Estimates, from a fitted model

For each compound: ML-estimated thermal conductivity [W/(m K)]; ML-estimated incompressibility [GPa]; ML-estimated highest zone-centre phonon frequency [cm⁻¹]
LiNd5S8, 1.18 75 365
K3Gd2Zn3Bi5, 1.30 30 186
Mn0.62Ni2.38TeO6, 5.4 170 704
SbGaTe4, 0.86 25 210
La7S10, 1.85 78 294
KAg2I2Cl, 0.152 15 206
RbAsHClO3, 1.17 21 1840
C2/c AgGd(WO4)2, 2.02 120 897